Machine-learning estimates, not calculations

Compound, Method, Separation work [J/m²]
V (100)/TiO (20-1) interface, ML-estimated r2SCAN+rVV10, 4.47
NbGe2 (10-10)/NbRh3 (110) interface, ML-estimated r2SCAN+rVV10, 4.67
LaRhO3 (110)/CaS (100) interface, ML-estimated r2SCAN+rVV10, 1.06
RuTe2 (111)/TlBiTe2 (0001) interface, ML-estimated r2SCAN+rVV10, 0.67